Surrogate-model predictions

At the ML-estimated r2SCAN+rVV10 level, a film of Ti3Ge(110) [I-4] on Pd(110) [Fm-3m] shows a work of separation of 4.37 J m-2.
At the ML-estimated r2SCAN+rVV10 level, P6/mmm YSi2(10-11) on Cmcm VB(010) shows a work of separation of 3.55 J m-2.